{"compound": "Cu3Ni/SiO2 interface", "method": "ML-DFT (r2SCAN)", "remark": "a learned potential made the glass", "unrelaxed work of separation [J m⁻²]": 0.50}
{"compound": "Os3Al on amorphous HfO2 with 7 O/nm² between them", "method": "ML-DFT (r2SCAN)", "remark": "a learned potential made the glass", "unrelaxed work of separation [J m⁻²]": 3.04}
{"compound": "Pt3Au on amorphous HfO2 with 7 O/nm² between them", "method": "ML-DFT (r2SCAN)", "remark": "a learned potential made the glass", "unrelaxed work of separation [J m⁻²]": 2.15}
{"compound": "crystalline V3Zr on amorphous Al2O3", "method": "ML-DFT (r2SCAN)", "remark": "a learned potential made the glass", "unrelaxed work of separation [J m⁻²]": 3.89}